Estimated by a model fitted to DFT

## Sc-terminated ScB2(11−21) (aluminium diboride structure)/Ga(010) interface
ML-r2SCAN+rVV10 results
remark: this method has passed no lab check, and failed one on pairs that react
work of separation: 2.5 J/m²

## Fm-3m Au(111) on I-42d CuInSe2(101)
ML-r2SCAN+rVV10 results
remark: this method failed a lab check: work of separation
work of separation: 0.9 J/m²

## Sr3Sn2O7(100) (Cmcm) on LiZnP(110) (F-43m)
ML-r2SCAN+rVV10 results
work of separation: 0.8 J/m²

## Au(111) (Fm-3m) on HfMo2(110) (Fd-3m)
ML-r2SCAN+rVV10 results
work of separation: 4.2 J/m²

## I4/mmm TaNi2(001) on P-3m1 BaMg2Bi2(10-11)
ML-r2SCAN+rVV10 results
remark: this method failed a lab check: work of separation
work of separation: 1.8 J/m²

## P6/mmm NbAu2(10-11) on P63/mcm Hf5Ge3(10-11)
ML-r2SCAN+rVV10 results
work of separation: 3.5 J/m²

## TiC(100) (Fm-3m) on ZnSnSb2(110) (I-42d)
ML-r2SCAN+rVV10 results
remark: this method failed a lab check: work of separation
work of separation: 1.1 J/m²

## P6/mmm HfB2(10-11) on Fm-3m Ni(111)
ML-r2SCAN+rVV10 results
work of separation: 4.4 J/m²

## CoSi2(110) (Fm-3m) on LaGaO3(001) (Pnma)
ML-r2SCAN+rVV10 results
remark: this method failed a lab check: work of separation
work of separation: 1.8 J/m²

## Nb(111) (Im-3m) on In(101) (I4/mmm)
ML-r2SCAN+rVV10 results
work of separation: 2.9 J/m²

## Zr2Si(101) (I4/mcm) on Pt2Si(112) (I4/mmm)
ML-r2SCAN+rVV10 results
work of separation: 3.7 J/m²

## La2Sn2O7(100) (Fd-3m) on AlGaN2(100) (Pmc21) [wurtzite (11-20)]
ML-r2SCAN+rVV10 results
work of separation: 1.9 J/m²

## ZrN(100) (Fm-3m) on WP2(010) (Cmc21)
ML-r2SCAN+rVV10 results
work of separation: 1.9 J/m²

## Fm-3m GeTe(110) on R-3 CaSnF6(01-12)
ML-r2SCAN+rVV10 results
work of separation: 0.3 J/m²

## La(111) on SiC(10−10) (4H structure)
ML-r2SCAN+rVV10 results
remark: this method failed its lab check
work of separation: 3.3 J/m²

## W5Si3(100) (I4/mcm) on Pb(100) (Fm-3m)
ML-r2SCAN+rVV10 results
work of separation: 1.8 J/m²

## Ti3Al(0001) (P63/mmc) on Ba3As2O8(0001) (R-3m)
ML-r2SCAN+rVV10 results
remark: this method failed a lab check: work of separation
work of separation: 0.9 J/m²

## MoTe2(0001) (P63/mmc) on SnSe(111) (Cmcm)
ML-r2SCAN+rVV10 results
work of separation: 0.3 J/m²

## Ho(10-11) (P63/mmc) on Cr(100) (Im-3m)
ML-r2SCAN+rVV10 results
work of separation: 2.8 J/m²

## Rh(100) (Fm-3m) on ZnWO4(010) (P2/c)
ML-r2SCAN+rVV10 results
remark: this method failed a lab check: work of separation
work of separation: 1.2 J/m²

## CeO2(110) (fluorite structure)/Ba(110) interface
ML-r2SCAN+rVV10 results
remark: this method failed a lab check: a work of adhesion's change between two substrates
work of separation: 1.9 J/m²

## GdInO3(10-10) (P63cm) on YCuS2(100) (Pnma)
ML-r2SCAN+rVV10 results
work of separation: 1 J/m²

## TmTl(111) (Pm-3m) on MgTiO3(0001) (R-3)
ML-r2SCAN+rVV10 results
remark: this method failed a lab check: work of separation
work of separation: 2.2 J/m²

## Pm-3m BaSnO3(100) on Pn-3m Ag2O(100)
ML-r2SCAN+rVV10 results
work of separation: 1.9 J/m²

## BAs(110) (F-43m) on Zr3GeO8(001) (I-42m)
ML-r2SCAN+rVV10 results
work of separation: 1.4 J/m²

## Cr(110) (Im-3m) on TlBiS2(0001) (R-3m)
ML-r2SCAN+rVV10 results
remark: this method failed a lab check: work of separation
work of separation: 0.6 J/m²

## ScNi2(100) (Fd-3m) on NbAs2(20-1) (C2/m)
ML-r2SCAN+rVV10 results
work of separation: 3.1 J/m²

## AlPO4(0001) (P3121) on MgCl2(0001) (P-3m1)
ML-r2SCAN+rVV10 results
work of separation: 0.2 J/m²

## OsO2(110) (rutile structure)/Al(001) interface
ML-r2SCAN+rVV10 results
remark: this method has passed no lab check, and failed one on pairs that react
work of separation: 3.1 J/m²

## Fdd2 PdF4(110) on P-3m1 Ge2As2Te5(0001)
ML-r2SCAN+rVV10 results
work of separation: 0.9 J/m²

## Cr3C2(001) (Pnma) on PdTe(10-10) (P63/mmc)
ML-r2SCAN+rVV10 results
work of separation: 2.3 J/m²

## P6/mmm ScB2(0001) on Pm-3m TiIr3(100)
ML-r2SCAN+rVV10 results
work of separation: 6.2 J/m²